Estimates from a network trained on simulations for materials that may not exist (not first-principles results):

| crystal | symmetry | method | result |
|---|---|---|---|
| Sr₂AgGe₂Si | Fmmm | ML-r2SCAN | interband ε2 at 3 eV 13.4 |
| RbSbF6 | R-3 | ML-r2SCAN | c-axis hole effective mass 26.3 m0 |
| Nd₃Y₂Ru₂ | C2/m | ML-r2SCAN | interband ε2 at 1.25 eV 30.0 |
| Zn₈VBi₂ | C2/m | ML-r2SCAN | T_lum (film thickness 10 nm) 12.4 % |